These calculated values have been blurred a little, so none is exact

- polar orthorhombic HfO2, Sc on the Hf sublattice next to the H_i defect: approximate HSE06 defect-pair binding energy for Sc_Hf(-1) + H_i(+1) → Sc_Hf–H_i(0) 0.26 eV